ML-r2SCAN+rVV10 with HSE06 band edges predicts that Ir(111) on ZnO(10−10) (wurtzite structure) has a barrier height ΦBn of 0.52 eV.
ML-r2SCAN+rVV10 with HSE06 band edges gives cobalt(0001) bonded to lithium phosphate (110) (lithiophosphate structure) a barrier height ΦBn of 4.71 eV.
ML-r2SCAN+rVV10 with HSE06 band edges gives platinum(111) bonded to zinc oxide (112̄0) (wurtzite structure) a barrier height ΦBn of 0.63 eV.
ML-r2SCAN+rVV10 with HSE06 band edges gives zirconium(0001) bonded to titanium dioxide (101) (rutile structure) a barrier height ΦBn of 0.38 eV.
ML-r2SCAN+rVV10 with HSE06 band edges gives Hf(0001) on AlF3(01−12) (rhombohedral trifluoride structure) a barrier height ΦBn of 2.77 eV.
ML-r2SCAN+rVV10 with HSE06 band edges gives tungsten(110) bonded to gallium oxide (010) (β-gallia structure) a barrier height ΦBn of 0.57 eV.
ML-r2SCAN+rVV10 with HSE06 band edges gives titanium nitride (001) bonded to scandium phosphate (100) (zircon structure) a barrier height ΦBn of 1.16 eV.
ML-r2SCAN+rVV10 with HSE06 band edges gives beryllium(0001) bonded to sodium fluoride (001) (rock salt structure) a barrier height ΦBn of 5.19 eV.
ML-r2SCAN+rVV10 with HSE06 band edges predicts that magnesium(0001) bonded to BaO-terminated barium titanate (001) (cubic perovskite structure) has a barrier height ΦBn of 0.53 eV.
ML-r2SCAN+rVV10 with HSE06 band edges predicts that ruthenium aluminide (110) bonded to lanthanum gallate (010) (orthorhombic perovskite structure) has a barrier height ΦBn of 2.48 eV.
ML-r2SCAN+rVV10 with HSE06 band edges gives AgMg(110) on CaO(001) (rock salt structure) a barrier height ΦBn of 2.25 eV.
ML-r2SCAN+rVV10 with HSE06 band edges predicts that silver(111) bonded to yttrium disilicate (110) (thortveitite structure) has a barrier height ΦBn of 2.71 eV.
ML-r2SCAN+rVV10 with HSE06 band edges gives nickel(001) bonded to silicon carbide (101̄0) (4H structure) a barrier height ΦBn of 1.78 eV.
ML-r2SCAN+rVV10 with HSE06 band edges gives ruthenium aluminide (110) bonded to lithium phosphate (010) (lithiophosphate structure) a barrier height ΦBn of 4.10 eV.
ML-r2SCAN+rVV10 with HSE06 band edges predicts that Nb(110) on CdF2(110) (fluorite structure) has a barrier height ΦBn of -0.04 eV.
ML-r2SCAN+rVV10 with HSE06 band edges predicts that Y(0001) on ZrO2(210) (polar orthorhombic hafnia structure) has a barrier height ΦBn of 0.92 eV.
ML-r2SCAN+rVV10 with HSE06 band edges predicts that titanium nitride (001) bonded to zirconia(001) (baddeleyite structure) has a barrier height ΦBn of 0.87 eV.
ML-r2SCAN+rVV10 with HSE06 band edges gives Pt3Sn(111) on ZrO2(100) (polar orthorhombic hafnia structure) a barrier height ΦBn of 1.85 eV.
ML-r2SCAN+rVV10 with HSE06 band edges gives CuZn(110) bonded to magnesium orthosilicate (100) (olivine structure) a barrier height ΦBn of 3.43 eV.
ML-r2SCAN+rVV10 with HSE06 band edges gives silver(111) bonded to calcium tungstate (112) (scheelite structure) a barrier height ΦBn of 1.36 eV.
ML-r2SCAN+rVV10 with HSE06 band edges gives aluminum(001) bonded to Pb-terminated lead titanate (100) (tetragonal perovskite structure) a barrier height ΦBn of 0.89 eV.
ML-r2SCAN+rVV10 with HSE06 band edges predicts that Tl(0001) on HfSiO4(100) (zircon structure) has a barrier height ΦBn of 2.10 eV.
ML-r2SCAN+rVV10 with HSE06 band edges gives Bi(0001) on ZrO2(210) (polar orthorhombic hafnia structure) a barrier height ΦBn of 2.22 eV.
ML-r2SCAN+rVV10 with HSE06 band edges predicts that titanium nitride (001) bonded to tungsten trioxide (001) (monoclinic tungsten trioxide structure) has a barrier height ΦBn of 0.10 eV.
ML-r2SCAN+rVV10 with HSE06 band edges gives palladium(111) bonded to magnesium tungstate (010) (wolframite structure) a barrier height ΦBn of 1.37 eV.
ML-r2SCAN+rVV10 with HSE06 band edges predicts that rhenium(0001) bonded to indium oxide (0001) (corundum structure) has a barrier height ΦBn of -0.37 eV.
ML-r2SCAN+rVV10 with HSE06 band edges gives Ru(0001) on TiO2(110) (brookite structure) a barrier height ΦBn of 0.54 eV.
ML-r2SCAN+rVV10 with HSE06 band edges predicts that aluminum(111) bonded to germanium dioxide (110) (rutile structure) has a barrier height ΦBn of 0.43 eV.
ML-r2SCAN+rVV10 with HSE06 band edges predicts that copper(001) bonded to yttrium fluoride (001) (β-YF3 structure) has a barrier height ΦBn of 4.21 eV.
ML-r2SCAN+rVV10 with HSE06 band edges gives silver(111) bonded to yttrium orthoaluminate (100) (orthorhombic perovskite structure) a barrier height ΦBn of 3.37 eV.
ML-r2SCAN+rVV10 with HSE06 band edges predicts that aluminum(111) bonded to zirconia(101) (tetragonal zirconia structure) has a barrier height ΦBn of 1.24 eV.
ML-r2SCAN+rVV10 with HSE06 band edges predicts that bismuth(0001) bonded to Li-terminated lithium aluminate (101) (γ-LiAlO2 structure) has a barrier height ΦBn of 3.41 eV.